Compound & Symmetry & System & Functional & Remark & Result \\
\hline
glassy 25.9Y$_{2}$O$_{3}$·51.9SiO$_{2}$·22.2Al$_{2}$O$_{3}$ & - & - & ML-DFT (r2SCAN) & a learned potential made the glass & E$_{form}$ -3.30 eV atom⁻¹ \\
Dy$_{5}$Se$_{7}$ (dysprosium selenide) & C2/m, #12 & - & ML-r2SCAN+D4 & - & B$_{0}$ 71 GPa \\
(Ba,Ca)O$_{x}$-inserted amorphous SiO$_{2}$/HfO$_{2}$ (inserted cations: 75% Ba, 25% Ca) & - & - & ML-DFT (r2SCAN) & a learned potential made the glass; this method failed a lab check; the HfO2 is largely crystalline & ΔV$_{th}$ -1.278 V \\
Ba$_{3}$MgSnN$_{4}$ (barium magnesium tin nitride) & Pnna, #52 & (011) facet, from the bulk band edges & ML-DFT (r2SCAN) & - & ionization potential (IP) 2.37 eV \\
3C-SiC(110)/HfRh$_{3}$ interface & - & - & ML-DFT (r2SCAN) & - & interfacial energy 1.72 J/m^2 \\
Mg-Sn-Bi compound Mg$_{7}$Sn$_{2}$Bi$_{2}$ & Cmmm, #65 & interstitial magnesium (Mg$_{i}$) diffusion, ion charge: 3, path: the easiest & ML-r2SCAN+rVV10 on a learned potential's paths & - & diffusion energy barrier 0.36 eV \\
BaZrGeO$_{5}$(110) slab & C2/c, #15 & from the bulk band edges & ML-hybrid DFT (HSE06) & - & ionization potential (IP) 7.85 eV \\
junction between GaAsP (6.25% P) and Zn$_{0.5625}$Mg$_{0.4375}$S$_{0.1875}$Se$_{0.8125}$, strained to InP (001) & - & - & ML-HSE06 + spin-orbit coupling & this method failed a lab check & valence-band offset (GaAs$_{0.9375}$P$_{0.0625}$ minus Zn$_{0.5625}$Mg$_{0.4375}$S$_{0.1875}$Se$_{0.8125}$) 1.38 eV \\
InAlSnO$_{4}$ (indium aluminum tin oxide) & P2$_{1}$/c, #14 & - & ML-DFT (r2SCAN) & - & high-frequency dielectric constant ε$_{∞}$ (r2SCAN) 4.34 \\
Ba$_{3}$VBS$_{7}$ & Pnma, #62 & - & ML-r2SCAN+rVV10 & - & average electron effective mass 3.6 mₑ \\
CaZnOS & Cmc2$_{1}$, #36 & - & ML-DFT (r2SCAN) & - & hole effective mass m$_{p}$* 1.05 mₑ \\
amorphous Ge15Sb13Se72 & - & - & ML-r2SCAN+D3 & a learned potential made the glass & predicted energy gap excluding band tails 1.55 eV \\
amorphous silicon yttrium aluminum oxynitride (Y/(Si+Y+Al) = 0.11, Al/(Si+Y+Al) = 0.08, N/(N+O) = 0.22) & - & - & ML-DFT (r2SCAN) & a learned potential made the glass & E$_{form}$ -2.53 eV atom⁻¹ \\
amorphous Ge63Sc37 oxide & - & - & an ML model of a learned potential & - & density ρ 3.69 g/cm3 \\
Sc$_{2}$CoGeSi & C2/m, #12 & - & ML-DFT (r2SCAN) & - & intraband plasma frequency 2.06 eV \\
Sr2ZnSiS5 & Cc & neutral Si vacancy, Si-rich & ML-r2SCAN+rVV10 & - & E$_{form}$ 4.32 eV \\
glassy 50.4Al$_{2}$O$_{3}$·49.6MgO & - & - & ML-DFT (r2SCAN) & a learned potential made the glass & static dielectric constant ε$_{0}$ 8.8 \\
fcc Ag & - & dilute-limit Mo incorporation & ML-DFT (r2SCAN) & - & enthalpy of solution from the pure element 2.63 eV \\
Ag$_{2}$CdSiTe$_{4}$ & I$\bar{4}$2m, #121 & copper substitutional on cadmium, in the growth that favours it most & ML-r2SCAN+rVV10 with HSE06 band edges & further charges may be stable & energy of defect formation with the Fermi level at the gap centre 0.08 eV \\
glassy 49Nb$_{2}$O$_{5}$·32Sc$_{2}$O$_{3}$·19La$_{2}$O$_{3}$ & - & - & ML-r2SCAN+rVV10 & a learned potential made the glass & E$_{form}$ -3.34 eV atom⁻¹ \\
(Dy,Ce)O$_{x}$-inserted amorphous SiO$_{2}$/HfO$_{2}$ (inserted cations: 75% Dy, 25% Ce) & - & - & ML-DFT (r2SCAN) & a learned potential made the glass; this method failed a lab check; the HfO2 is largely crystalline & ΔV$_{th}$ -0.437 V \\
SrAcGaTiO6 & P4/nmm & (211) surface & ML-DFT (r2SCAN) & - & surface energy σ 1.36 J/m^2 \\
diamond(100)/CuAl interface & - & - & ML-r2SCAN with HSE06 band edges & this method failed a lab check & n-type SBH 4.65 eV \\
Fe(110)/Ta-terminated Ta$_{2}$B(001) interface & - & - & ML-r2SCAN+rVV10 & this method failed a lab check & separation work 4.98 J/m^2 \\